Estimates, from a fitted model

Columns: ML-estimated lattice constant a [Å]; ML-estimated atomic volume [Å³]; ML-estimated thermal conductivity [W/(m K)]
cubic Ba8Cu5.06Si7.46Ge32.76Sn0.45Tl0.15 [Pm-3n, cubic]: 11.1 22 7.9
hexagonal Cs2Ge12Mn3O18 [P6/mmm, hexagonal]: 7.5 16.7 2.2
Cd0.7736Hg0.1934Ga0.022Cr2Se4 [Fd-3m]: 11.4 22 2.3
tetragonal MgB12 (magnesium dodecaboride) [I4/mmm, tetragonal]: 6.6 7.7 36
cubic Pr3GaAs [Pm-3m, cubic]: 5.24 28 10
cubic Ho2Zn11 [Pm-3, cubic]: 5.85 17.0 33
tetragonal NdCo2Sb2 [I4/mmm, tetragonal]: 4.27 19.4 12
AuCuNiIn [Fm-3m]: 5.98 14.7 68
tetragonal BaCaSi [P4/nmm, tetragonal]: 5.33 33 1.3
cubic La2GaTaO7 [Fd-3m, cubic]: 9.0 13.0 1.8
cubic Sr2LaNbO6 [Fm-3m, cubic]: 6.4 14.9 1.7
cubic NaCu3TiSe4 [P-43m, cubic]: 5.72 22 1.5
cubic Hf0.93Al0.07N1.15 [Fm-3m, cubic]: 6.3 11.6 13
IrGa2Mo2 [P63/mmc]: 5.81 15.0 10
rhombohedral Ge0.52Sn0.48Sb2Te4 [R-3m, rhombohedral]: 4.27 31 0.63
cubic Zn0.9Cd0.1S [F-43m, cubic]: 5.73 20 7.1
tetragonal KY0.25Fe0.75C8O8 [P4/mcc, tetragonal]: 11.2 15.2 3.4
Mn3Pb0.9Ga0.1N0.91 [Pm-3m]: 4.10 13.7 5.0
Gd1.16Fe0.84Au5F21 [P41212]: 8.4 15.3 1.3
Pd0.43Hg0.57 [Fm-3m]: 7.1 18.8 63
cubic K2LiCuCl6 [Fm-3m, cubic]: 8.7 24 1.0
tetragonal K4CsH3S4Cl16 [P41, tetragonal]: 9.7 26 0.59
tetragonal CsHg4As3 [P4/mmm, tetragonal]: 5.06 28 1.0
MoHO4 [I41/a]: 6.5 12.5 2.5
Ta3GeS6 [P63/mcm]: 6.06 19.3 5.1
hexagonal Hf0.15Ti4.866Al0.32Ge2.664 [P63/mcm, hexagonal]: 7.6 16.3 6.1
hexagonal DyCuAu [P63/mmc, hexagonal]: 3.87 19.1 32
Ti0.19Nb0.81FeSb [F-43m]: 6.19 17.2 8
cubic Sc0.8V0.2N0.86O0.14 [Fm-3m, cubic]: 5.98 11.2 6.7
cubic PbMg0.8Nb0.2O3 [Pm-3m, cubic]: 5.25 12.7 2.3
hexagonal LiHg2BrO2 [P6222, hexagonal]: 5.95 18.2 1.0
TiZr2Se6 [R3]: 4.37 24 2.6